tetragonal Ca5Cu2Ga (space group I4/mcm) | ML-r²SCAN | elastic shear modulus: 16.6 GPa
MoCo (space group Pm-3m) | ML-GGA-PBEsol | estimated bandgap energy: 0.00 eV